Surrogate-model predictions

Crystal	Functional	W_sep [J/m²]
InF3(0001) (R-3c)/CaNb2O4(010) (Pbcm) interface	ML-estimated r2SCAN+rVV10	1.93